# Values estimated by a neural network (not first-principles results)

At the ML-DFT (r2SCAN) level, KNp3UAl2O15 (P1) shows an estimated electronic band gap of 0.8 eV. According to ML-DFT (r2SCAN), BaHfP2 (barium hafnium phosphide) (R-3m) has an estimated electronic band gap of 0.0 eV. At the ML-DFT (r2SCAN) level, Ti3Mn8Sn (R3m) shows an estimated electronic band gap of 0.0 eV. At the ML-DFT (r2SCAN) level, Li5Cd4Al2VTe12 (P-4) shows an estimated electronic band gap of 0.6 eV. At the ML-DFT (r2SCAN) level, Hf3InGeN6 (P63/mmc) shows an estimated electronic band gap of 0.0 eV. According to ML-DFT (r2SCAN), Li2Cs4O (P-6m2) has an estimated electronic band gap of 0.0 eV. At the ML-DFT (r2SCAN) level, hollandite-type KTi6O12 shows an estimated electronic band gap of 0.0 eV. According to ML-DFT (r2SCAN), Ra3O(TeO3)2 (C2/c) has an estimated electronic band gap of 3.0 eV. At the ML-DFT (r2SCAN) level, BaNp6Cu8Br (Cmmm) shows an estimated electronic band gap of 0.0 eV. According to ML-DFT (r2SCAN), Cu3AsO4 (Pmn21) has an estimated electronic band gap of 0.0 eV. According to ML-r²SCAN+rVV10, Mg4CoIn7Sn4N16 (I-4) has an estimated electronic band gap of 0.2 eV. At the ML-DFT (r2SCAN) level, SrAu3Ga (Cm) shows an estimated electronic band gap of 0.0 eV.